Values estimated by a neural network for real and hypothetical materials (not simulated directly):

Calculations on MgSO3 (space group Pnma) with ML-r2SCAN+U shifted to the HSE06 gap yield a coefficient of direct absorption for 589 nm light of 0.0 per μm.

Calculations on CsBi2RhO5 (space group No. 60) with ML-r2SCAN+rVV10 yield a cohesive energy per atom of 4.17 eV per atom.

With ML-r2SCAN+rVV10 and r2SCAN, we obtain for BeZn4Te4S (space group No. 44) a hole polaron coupling constant (Froehlich alpha) of 0.54.

With ML-DFT (r2SCAN), we obtain for La6CoHg2 (space group No. 38) an optical reflectivity R at 550 nm of 63.0 %.